Output of a DFT surrogate.

We ran ML-r²SCAN on PtSb₃₂O₄₇ (P1, triclinic) and found that its electronic polarizability αe is 83 Å³ per formula unit.